# Values estimated by a neural network for possibly hypothetical materials (not simulated directly)

[ML-r2SCAN+rVV10] rutile RuO2 (110) on top of rhombohedral SrSn2As2 (0001) (remark: this method failed a lab check): ideal work of separation (W_sep) = 1.20 J/m²
[ML-r2SCAN+rVV10] F-43m SiC(110) on R-3m Ti5Al2C3(0001) (remark: this method failed a lab check): ideal work of separation (W_sep) = 4.96 J/m²
[ML-r2SCAN+rVV10] R-3m PdCoO2(01-15) on P63/mmc WSe2(0001) (remark: this method failed a lab check): ideal work of separation (W_sep) = 0.89 J/m²
[ML-r2SCAN+rVV10] AlB2-type YSi2 (10-11) on top of hexagonal Ho (10-10) (remark: this method failed a lab check): ideal work of separation (W_sep) = 2.45 J/m²
[ML-r2SCAN+rVV10] chalcopyrite CaGeN2 (001) on top of cubic Sc2O3 (100) (remark: this method failed a lab check): ideal work of separation (W_sep) = 2.30 J/m²
[ML-r2SCAN+rVV10] cubic TbNiSb (110) on top of cuprite Cu2O (111) (remark: this method failed a lab check): ideal work of separation (W_sep) = 2.31 J/m²
[ML-r2SCAN+rVV10] Pn-3m Cu2O(110) on I-42d CuInSe2(101) (remark: this method failed a lab check): ideal work of separation (W_sep) = 1.16 J/m²
[ML-r2SCAN+rVV10] hexagonal TiB2 (10-12) on top of hexagonal Be (0001), coincidence cell 2 (remark: this method failed a lab check): ideal work of separation (W_sep) = 3.50 J/m²